Estimated by a model fitted to DFT

Task: estimate the ML-r2SCAN result for diffusion of the F_S-V_S complex in zinc blende ZnS (q=+1).
Answer: migration barrier 2.48 eV

Q: What does ML-predicted HSE06 give for Cd migration by the vacancy mechanism in SiC [P63mc] (4H, on Si's site, paired with a vacancy of Si, charge -2)?
A: The migration barrier is 3.74 eV.

Q: What does ML-estimated r2SCAN give for aluminum hopping between interstitial positions in ordered crystalline IGZO (q=+1)?
A: The migration barrier is 1.32 eV.

Q: What does ML-estimated r2SCAN give for diffusion of the Ru_Si-V_Si complex in fluorite-type nickel disilicide?
A: The migration barrier is 1.98 eV.

Q: What does ML-estimated r2SCAN give for Ba migration by the interstitial mechanism in ZrSiO4 [I41/amd] (zircon-type, charge +2)?
A: The migration barrier is 0.49 eV.

Task: estimate the surrogate r2SCAN result for manganese hopping between interstitial positions in anatase titanium dioxide (q=+2).
Answer: migration barrier 0.85 eV

Q: What does estimated HSE06 give for strontium hopping between interstitial positions in bulk 2H-tungsten disulfide (q=+2)?
A: The migration barrier is 1.45 eV.

Q: What does surrogate r2SCAN give for nitrogen hopping between interstitial positions in cadmium telluride (q=+1)?
A: The migration barrier is 0.88 eV.